Estimates from a network trained on simulations for possibly hypothetical materials

When AlGa5HfO11 (space group P-1) is calculated with ML-r2SCAN meta-GGA, the average electron effective mass is 0.3 m_0.
We ran ML-r2SCAN+U on Al2NiO5Sr (space group Immm) and found that its average electron effective mass is 1.4 m_0.